{"compound": "Au₇₆B₁₂Sc₁₂ glass", "method": "ML-r²SCAN", "remark": "a learned potential made the glass; the modulus is about 15% above a fully relaxed glass's", "E-modulus [GPa]": 73}
{"compound": "AuCu in contact with diamond (110)", "method": "ML-r2SCAN with HSE06 band edges", "remark": "this method failed a lab check", "n-type Schottky barrier height [eV]": 3.9}
{"compound": "amorphous Ga₇Se₉₃", "method": "ML-r2SCAN+rVV10", "remark": "a learned potential made the glass", "E-modulus [GPa]": 13}
{"compound": "1L-GeSe in contact with Cd (101̄0)", "method": "ML-r2SCAN+rVV10", "unrelaxed W_sep [J/m²]": 0.5}
{"compound": "LuMg₂(BO₃)₂(OH)", "space_group": "C2", "method": "ML-HSE06 with spin-orbit coupling", "predicted bandgap energy [eV]": 6.4}
{"compound": "Mg₁₄Ti₇Co₃O₃₂", "space_group": "I4₁/amd", "system": "O hopping between interstitial positions, ion charge: -2, path: the easiest", "method": "ML-r2SCAN+U on a learned potential's paths", "migration barrier Em [eV]": 0.9}
{"compound": "K₂PdCl₄ (201) on a CuSbS₂ (001) substrate", "method": "ML-r2SCAN+rVV10 with HSE06 band edges", "valence band offset (K₂PdCl₄ relative to CuSbS₂) [eV]": -1.6}
{"compound": "Rb5Zr3N8", "space_group": "R-3m", "method": "ML-r²SCAN", "compression modulus [GPa]": 60}
{"compound": "LaY₇Ge₂O₁₀", "space_group": "P4₁2₁2", "method": "ML-r2SCAN+U", "compression modulus [GPa]": 115}
{"compound": "amorphous Zn42Si30B28 oxide", "method": "ML-r2SCAN+rVV10", "remark": "a learned potential made the glass", "ρ [g/cc]": 3.4}
{"compound": "Ga₆₁Ge₃₉ glass", "method": "an ML model of a learned potential", "ρ [g/cc]": 4.8}
{"compound": "two-layer Nb₂NiSe₆", "method": "ML-r2SCAN+rVV10", "remark": "this method failed a lab check", "work of separation W_sep [J/m²]": 0.35}
{"compound": "La2Te2O9", "space_group": "P-1", "system": "interstitial H", "method": "ML-DD-RSH-CAM", "remark": "further charges may be stable", "(+1/0) level relative to the valence band maximum [eV]": 4.5}
{"compound": "ZnCaTe₂", "space_group": "I4̄2d", "system": "substitutional Li impurity at the Ca site, growth conditions most conducive to defect formation", "method": "ML-r2SCAN+rVV10 with HSE06 band edges", "remark": "further charges may be stable", "defect formation energy with EF halfway between the VBM and CBM [eV]": -0.2}
{"compound": "Ca₂GaO₄", "space_group": "Fddd", "method": "ML-PBE0", "predicted bandgap energy [eV]": 3.3}
{"compound": "amorphous Si75Ni14W11 oxynitride with 25% N", "method": "ML-r2SCAN+rVV10", "remark": "a learned potential made the glass", "ρ [g/cc]": 3.4}